Machine-learning estimates for materials that may not exist (not simulated directly):

Calculations on Bi2MgNa6B2As4 in P2_1/c with ML-r2SCAN yield a shear modulus of 12 GPa.